Estimated by a model fitted to DFT

Formula, Theory, Interface separation energy [J/m2]
Immm RbO(011) on F-43m BN(110), ML-predicted r2SCAN+rVV10, 0.6
R-3c NdAlO3(01-12) on Pnma MoO3(100), ML-predicted r2SCAN+rVV10, 1.23
orthorhombic ScSi(001)/cubic HoRh(110), ML-predicted r2SCAN+rVV10, 2.56
cubic Mo(100)/tetragonal V3S(110), ML-predicted r2SCAN+rVV10, 5.4